Estimated by a model fitted to DFT

- 3C-SiC [F-43m], B on C's site next to Ga on C's site: surrogate HSE06 hybrid DFT binding energy of the complex (neutral pair from neutral constituents, energy cost of separating the pair) 1.25 eV